Machine-learning estimates, not calculations

We ran surrogate r2SCAN+rVV10 on P-3m1 Ge2As2Te5(0001) on Cmcm NaAlF4(010) and found that its work of separation W_sep is 0.23 J m-2.